Ga2NiF8 [C2/c]; ML-r²SCAN+U+rVV10; electron effective mass 0.97 electron masses
La2Y4Si6Sn3O27 [Pmm2]; ML-r2SCAN; bulk modulus 148 GPa
CdBa2S3(100) slab [Pnma], from the bulk band edges; ML-r²SCAN+rVV10; ionization energy 5.04 eV
BiZr3(210) slab [P42/n]; ML-r²SCAN+rVV10; work function 3.70 eV
orthorhombic magnesium heptaboride (001) on 6H silicon carbide (0001)B, fit 2; ML-r²SCAN+rVV10 with HSE06 band edges; valence offset (film less substrate) 0.70 eV
GdAsO4 [I41/amd]; ML-r2SCAN; electronic permittivity by r2SCAN 3.42
Cu4Ca2GeP3 [P-4m2]; ML-r2SCAN; predicted band gap 0.00 eV
gadolinium hexaboride/aluminum nitride (000-1); ML-r²SCAN with HSE06 band edges (remark: this method failed a lab check; 4f levels left out); electron barrier 2.56 eV
SrOHF [P-4], V_F center; ML-r²SCAN with HSE06 band edges (remark: further charges may be stable); transition level above valence band (0/-1) 6.21 eV
a-Mo0.12Ni0.1Nb0.06Si0.72; ML-r2SCAN (remark: a learned potential made the glass); formation energy 0.05 eV/atom
SnCoTe [P21/c], (100) surface, from the bulk band edges; ML-r2SCAN; ionization energy 4.82 eV
triclinic HZO(001) [baddeleyite (001)] on hexagonal tungsten diselenide (0001); ML-r²SCAN+rVV10 with HSE06 band edges; valence offset (film less substrate) -2.91 eV